Output of a DFT surrogate.

[ML-r2SCAN with HSE06's shift] a-(Ta₂O₅)₀.₅₉₁(B₂O₃)₀.₁₄₈(SrO)₀.₂₆₁ (remark: a learned potential made the glass; this method failed a lab check): predicted Tauc optical gap = 4.78 eV
[ML-r2SCAN with HSE06's shift] a-(ZrO₂)₀.₄₂₁(TiO₂)₀.₃₁₈(SiO₂)₀.₂₃₆(Y₂O₃)₀.₀₂₆ (remark: a learned potential made the glass; this method failed a lab check): predicted Tauc optical gap = 4.43 eV
[ML-r2SCAN with HSE06's shift] a-Ga₂₅Ag₂₃Se₅₂ (remark: a learned potential made the glass; this method failed a lab check): predicted Tauc optical gap = 1.39 eV
[ML-r2SCAN with HSE06's shift] a-Sn₀.₅₉Sc₀.₂Al₀.₁₂Ca₀.₀₉O₁.₂₇₃N₀.₃₁₈ (remark: a learned potential made the glass; this method failed a lab check): predicted Tauc optical gap = 2.75 eV
[ML-r2SCAN with HSE06's shift] a-Hf₁₆Ge₄₅Si₁₁Se₂₈ (remark: a learned potential made the glass; this method failed a lab check): predicted Tauc optical gap = 1.11 eV
[ML-r2SCAN with HSE06's shift] a-Si₀.₇₅Al₀.₂₅O₀.₇₈₆N₀.₇₂₆ (remark: a learned potential made the glass; this method failed a lab check): predicted Tauc optical gap = 5.23 eV
[ML-r2SCAN with HSE06's shift] a-In₄Ge₁₄S₈₂ (remark: a learned potential made the glass; this method failed a lab check): predicted Tauc optical gap = 2.31 eV
[ML-r2SCAN with HSE06's shift] amorphous Hf59Al36S5 oxide (remark: a learned potential made the glass; this method failed a lab check): predicted Tauc optical gap = 5.62 eV
[ML-r2SCAN with HSE06's shift] a-As₂₂Te₄₈Se₃₀ (remark: a learned potential made the glass; this method failed a lab check): predicted Tauc optical gap = 0.80 eV
[ML-r2SCAN with HSE06's shift] amorphous Hf48La28Al12Ti12 oxide (remark: a learned potential made the glass; this method failed a lab check): predicted Tauc optical gap = 4.57 eV
[ML-r2SCAN with HSE06's shift] a-Si₀.₅₁Nb₀.₄₉O₀.₇₉₂N₀.₉₆₈ (remark: a learned potential made the glass; this method failed a lab check): predicted Tauc optical gap = 3.14 eV
[ML-r2SCAN with HSE06's shift] amorphous Nb78Ni22 oxide (remark: a learned potential made the glass; this method failed a lab check): predicted Tauc optical gap = 4.09 eV